Estimates, from a fitted model

# ML-estimated highest zone-center phonon frequency [cm-1]; ML-estimated average atomic volume [Å³]; ML-estimated formation enthalpy [eV/atom]; ML-estimated bulk modulus [gigapascals]; ML-estimated shear modulus [GPa]
Cs2Se: 102 44 -1.32 13.8 5.8
Mg0.92Sr0.08Cr2O4: 680 10.5 -2.64 188 75
BaHgO3 (space group #62): 734 17.1 -1.40 62 20.9
Cs2S4SiSr: 566 31 -1.65 22.2 9.7
ScAs3O9: 998 13.9 -1.93 50.1 34.9
Pr2AsRhO7: 788 13.0 -2.56 142 58
CsAlSe2: 411 34 -1.40 15.8 7.0
Pb5Al3O12 (space group P-62m): 760 13.6 -1.96 105 45.0
NaAlAsO4(OH): 1789 10.3 -2.17 84 55
La0.9Pb0.1Fe0.97Ti0.03O3: 663 12.3 -2.76 165 72
K2Si2Ir: 561 26 -0.33 37.4 19.7
CaGaSb: 221 27 -0.67 43.3 27.1
Sr3Sc4Ge2P2Se10: 345 25 -1.53 49.1 27.6
CsCuF3: 518 17.0 -2.37 30.2 16.4
Eu6O: 169 37 -0.91 22.5 14.2
RbCd2Br5: 208 32 -1.30 15.2 7.4
PbBAu: 585 18.0 0.18 91 27.7
Tl2Mn1.92Te0.08O7: 698 11.1 -1.43 207 72
SrHo2HfGe3O12: 893 13.6 -2.98 128 50
KGdSe2: 183 29 -1.98 38.0 23.0
Er0.75Tb0.25Cl3 (space group C2/m): 314 29 -2.58 24.8 11.1
GdLiTa4O12: 897 11.9 -3.19 161 74
CsBrF4: 547 21 -1.71 12.5 5.8
CsReBr4O2 (space group #14): 788 30 -1.19 9.5 4.89